Estimated by a model fitted to DFT

When substitutional Be on the C sublattice beside substitutional Ba on the Si sublattice in 4H-SiC is calculated with surrogate HSE06 (remark: shallow levels aren't counted), the energy of the -2/-3 transition below the conduction band bottom is 0.02 eV.
When W on the Ga sublattice adjacent to the C_As substitutional defect in zinc-blende GaAs is calculated with ML-predicted HSE06 (remark: shallow levels aren't counted), the ε(0/-1) measured down from the conduction band edge is 0.04 eV.
We ran ML-HSE06 on a single N atom replacing Si in the first coordination shell of the Na interstitial in silicon (remark: shallow levels aren't counted) and found that its E_C − ε(+1/0) is 1.07 eV.
When the nearest-neighbour pair of a single Sc atom replacing Cd and one C atom in place of a host Te atom in zinc-blende CdTe (F-43m) is calculated with ML-predicted HSE06 (remark: shallow levels aren't counted), the transition level below conduction band (+1/-1) is 1.31 eV.
We ran surrogate HSE06 on Zn on Mg's site next to interstitial K in MgO (Fm-3m) (remark: shallow levels aren't counted) and found that its depth of the 0/-1 level below the CBM is 0.12 eV.
We ran ML-estimated HSE06 on In on Ga's site next to a vacancy of Ga in cubic GaP (remark: shallow levels aren't counted) and found that its transition level below conduction band (-2/-3) is 1.07 eV.
We ran ML-HSE06 on In at a Ge site beside an Al_Ge substitution in diamond-cubic Ge (Fd-3m) (remark: shallow levels aren't counted) and found that its E_C − ε(-1/-2) is 0.38 eV.
We ran surrogate HSE06 on an extra K atom between lattice sites immediately neighbouring the P-on-Si substitution in hafnon, HfSiO4 (remark: shallow levels aren't counted) and found that its E_C − ε(-2/-4) is 0.86 eV.
When one Ni atom in an interstitial position and an interstitial N atom side by side in hexagonal La2O3 is calculated with ML-predicted HSE06 (remark: shallow levels aren't counted), the CBM-referenced depth of ε(+2/+1) is 3.07 eV.
We ran surrogate HSE06 on one Ta atom in place of a host In atom directly beside the S_O substitutional defect in crystalline InGaZnO4, with Ga and Zn ordered in rows (remark: shallow levels aren't counted) and found that its energy of the +4/+2 transition below the conduction band bottom is 2.33 eV.
We ran ML-HSE06 on a complex of an O vacancy and an extra, interstitial Be atom in monoclinic HfO2 (remark: shallow levels aren't counted) and found that its distance of the +4/+2 level below the conduction band is 2.93 eV.
We ran ML-estimated HSE06 on In substituting for Zr with the Mg-on-Zr substitution as its nearest neighbour in monoclinic ZrO2 (remark: shallow levels aren't counted) and found that its transition level below conduction band (+2/+1) is 4.94 eV.
We ran ML-estimated HSE06 on Nb in place of one Al atom next to substitutional Ni on the Al sublattice in wurtzite AlN (P63mc) (remark: shallow levels aren't counted) and found that its transition level below conduction band (-1/-2) is 0.66 eV.
When one Ca atom in place of a host Mo atom and substitutional Ga on the Mo site side by side in bulk 2H-MoS2 is calculated with estimated HSE06 (remark: shallow levels aren't counted), the 0/-1 transition level relative to the CBM (downward) is 1.17 eV.
When Y on the In sublattice as a nearest neighbour of Si at a site normally held by O in bixbyite In2O3 is calculated with surrogate HSE06 (remark: shallow levels aren't counted), the transition level below conduction band (+2/0) is 0.31 eV.
We ran estimated HSE06 on the nearest-neighbour configuration of one F atom in place of a host N atom and the Nb-on-Ga substitution in wurtzite GaN (remark: shallow levels aren't counted) and found that its +4/+3 transition level relative to the CBM (downward) is 2.06 eV.
When interstitial Fe next to interstitial N in θ-Al2O3 is calculated with surrogate HSE06 (remark: shallow levels aren't counted), the depth of the 0/-1 level below the CBM is 1.39 eV.